These calculated values have been blurred a little, so none is exact

Calculations on the (Si(Al)–Ti(Al)) defect complex in wurtzite AlN with approximate HSE06 yield a (0/+) thermodynamic transition level above the valence band edge of 4.08 eV.